Crystal; Space group; System; Method; Remark; Result
Sc2SO6; Ibam; at 300 K; ML-r2SCAN; -; κ-weighted median phonon speed 3.52 km/s
Sn2NiTi6; P-62m; -; ML-r2SCAN; -; cohesive energy per atom 4.68 eV atom⁻¹
Sc2YLa4Te2Se3; P-1; -; ML-r2SCAN+rVV10; -; imaginary part of the interband dielectric function at 1.25 eV 16.1
Ni2SiO4; Pna21; -; ML-r2SCAN; -; elastic constant C11 264 GPa
amorphous C57Si18H25 at 2.512 g/cm³; -; -; ML-r2SCAN+rVV10; "a learned potential made the glass; the potential biases the coordination"; ⟨CN⟩ 3.7
InFe4La2Ge3; P-4m2; -; ML-r2SCAN; -; mean interband ε″ (800–2500 nm) 31.7
Ag2Tl2GeTe4; Fmm2; neutral tellurium-site vacancy; ML-r2SCAN; -; ΔM_tot per vacancy -0.002 Bohr magnetons
Ga2Ta4ScCa; P-6m2; -; ML-r2SCAN; -; imaginary part of the interband dielectric function at 3 eV 14.2